Crystal, Space group, Functional, RMS Fermi velocity [×10⁵ m/s]
Mg₁₁FeNi₇Rh₂, "I4/mcm, no. 140", ML-DFT (r2SCAN), 4.32
Nb₂V₃, "P4/mmm, no. 123", ML-DFT (r2SCAN), 3.13
Sc₂FeZn₂, "C2/m, no. 12", ML-DFT (r2SCAN), 2.65
CeNiSi₃, "Cmmm, no. 65", ML-DFT (r2SCAN), 3.23
Cr₂Ru₃Ge, "P4/mmm, no. 123", ML-DFT (r2SCAN), 3.03
Mg₂TaGaIr₂Rh₂, "P4/mmm, no. 123", ML-DFT (r2SCAN), 5.22
ScTi₆Mo₅, "Immm, no. 71", ML-DFT (r2SCAN), 3.08
Pd₂AgSi₄, "R-3m, no. 166", ML-DFT (r2SCAN), 9.0
La₄Sm₅Ga₄TeRh₆, "I4/mcm, no. 140", ML-DFT (r2SCAN), 2.45
La₂ScPt₄Si₃, "P-4m2, no. 115", ML-DFT (r2SCAN), 3.91
Sc₈TeP₃Se₄, "R-3m, no. 166", ML-DFT (r2SCAN), 4.54
Co₂VTe₆, "C2/m, no. 12", ML-r2SCAN+rVV10, 3.37
CsNa₈SiC₉, "Pm-3m, no. 221", ML-DFT (r2SCAN), 2.69
Ca₈Zn₃Ga₄Cu₇Ge₂, "Pm, no. 6", ML-DFT (r2SCAN), 4.37
VRu₂C₂, "Cmcm, no. 63", ML-DFT (r2SCAN), 3.40
Sc₃AuS, "Cmcm, no. 63", ML-DFT (r2SCAN), 2.95
Zr₂IrSn, "P2₁/m, no. 11", ML-DFT (r2SCAN), 3.61
LiZn₃PdSe₄, "Pmna, no. 53", ML-r2SCAN+rVV10, 3.58
Mn₅NiPt₄, "P4/mmm, no. 123", ML-DFT (r2SCAN), 5.57
MnRh2Ir5, I4/mmm, ML-DFT (r2SCAN), 4.17
Ti₂Nb₃B₆, "Cmmm, no. 65", ML-DFT (r2SCAN), 5.25
NiCuF2, R-3m, ML-r2SCAN+U+rVV10, 5.98
Sr₁₃Ca₁₀Sn₆Pt₆, "P-1, no. 2", ML-DFT (r2SCAN), 2.44
In₃IrSi₄, "Pm, no. 6", ML-DFT (r2SCAN), 6.80